Machine-learning estimates, not calculations

Formula; Symmetry; System; Theory; Result
monoclinic HfO2; -; O on the Hf site paired with a Cr interstitial; estimated HSE06; stabilization energy of the pair in O_Hf(+1) + Cr_i(+3) → O_Hf–Cr_i(+4) 1.33 eV
4H-SiC; P63mc; Ag_Si-Ag_Si pair; ML-predicted HSE06; binding energy with pair and constituents neutral 0.34 eV